Estimates, from a fitted model

Columns: ML-estimated modulus of elasticity [GPa]; ML-estimated rigidity modulus [GPa]
W0.9In0.1: 320 124
Cd2AlMn2 (#65): 100 40.4
Nb11.03Co1.97: 160 55
Ta0.34Fe0.66: 280 106
Hf2P: 220 87
C5H2SeN: 16 6.2
MnNa2S2O8: 60 25.5
Fe3.3Ge0.7N0.86: 180 69